{"compound": "AlC3NSi2Ti(11-20) surface", "space_group": "P3m1", "method": "ML-BEEF-vdW, on RPBE's structures", "E_ads(O) from BEEF-vdW [eV]": -0.9}
{"compound": "chromium zirconium silicide Cr4ZrSi3", "space_group": "I4/mmm", "method": "ML-r²SCAN", "predicted electronic band gap [eV]": 0.0}